Machine-learning estimates, not calculations

HoTe(100) with a TiB2(0001) overlayer
functional: estimated r2SCAN+rVV10
separation work: 2.62 J/m^2

Immm Na2PtO2(011) on I-4 BAsO4(100)
functional: estimated r2SCAN+rVV10
separation work: 0.72 J/m^2

Ho(10-11) with a Co2MnSi(111) overlayer
functional: estimated r2SCAN+rVV10
separation work: 4.03 J/m^2

ScB12(111) with an YMg(111) overlayer
functional: estimated r2SCAN+rVV10
separation work: 4.64 J/m^2

ZrPtGe(001) with a Ni2Ge(100) overlayer
functional: estimated r2SCAN+rVV10
separation work: 3.17 J/m^2

Al(100) with a Li(111) overlayer
functional: estimated r2SCAN+rVV10
separation work: 1.76 J/m^2

Fm-3m VN(100) on Pna21 CdP2(100)
functional: estimated r2SCAN+rVV10
remark: this method failed a lab check: work of separation
separation work: 0.75 J/m^2

TaSe3(001) with a Ta3Al2C(110) overlayer
functional: estimated r2SCAN+rVV10
separation work: 2.21 J/m^2